Estimated by a model fitted to DFT

## rhombohedral perovskite lanthanum aluminium oxide, Hf(Al)-Sn(La) pair
ML-estimated HSE06 results
pair binding energy (Hf(Al)⁺ + Sn(La)⁺ -> (Hf(Al)-Sn(La))²⁺, energy cost of separating the pair): 0.12 eV

## alpha-aluminum(III) oxide in R-3c, C(O)-O(i) pair
ML-predicted HSE06 results
remark: shallow levels aren't counted
(4+/3+) transition level above the valence band: 1.75 eV

## 2H-aluminium nitride, C(N)-C(i) pair
surrogate HSE06 results
pair binding energy (C(N)⁻ + C(i)⁰ -> (C(N)-C(i))⁻, energy cost of separating the pair): 1.37 eV

## ordered zinc blende In0.5Ga0.5As in P-4m2, Y hopping between interstitial positions, +1 charge state
ML-predicted r2SCAN results
migration barrier: 1.06 eV

## β-trisilicon tetranitride, Zn(Si)-Be(i) pair
surrogate HSE06 results
pair binding energy (Zn(Si)²⁻ + Be(i)⁰ -> (Zn(Si)-Be(i))²⁻, energy cost of separating the pair): 0.49 eV

## tetragonal tin(II) oxide, S(O)-Zn(Sn) pair
ML-estimated HSE06 results
remark: shallow levels aren't counted
(0/-) acceptor level above the valence band: 0.42 eV

## 4H-carborundum, P(C)-Be(i) pair
ML-HSE06 results
pair binding energy (P(C)⁺ + Be(i)²⁺ -> (P(C)-Be(i))³⁺, energy cost of separating the pair): -0.86 eV

## tetragonal zirconium(IV) oxide in P4_2/nmc, Ga hopping between interstitial positions, +1 charge state
ML-predicted r2SCAN results
migration barrier: 1.51 eV

## zinc-blende InP in F-43m, As on P's site next to P on In's site
estimated HSE06 results
pair binding energy (As(P)⁰ + P(In)⁰ -> (As(P)-P(In))⁰, energy cost of separating the pair): 0.6 eV

## calcium difluoride in Fm-3m, Ti(Ca)-O(i) pair
surrogate HSE06 results
pair binding energy (neutral pair from neutral constituents, energy cost of separating the pair): 4.89 eV

## wurtzite gallium mononitride in P6_3mc, F(N)-Cu(i) pair
ML-predicted HSE06 results
pair binding energy (Fermi energy at mid-gap, energy cost of separating the pair): -0.84 eV

## hafnium(IV) silicate in I4_1/amd, Be(i)-Fe(i) pair
ML-predicted HSE06 results
pair binding energy (neutral pair from neutral constituents, energy cost of separating the pair): 0.79 eV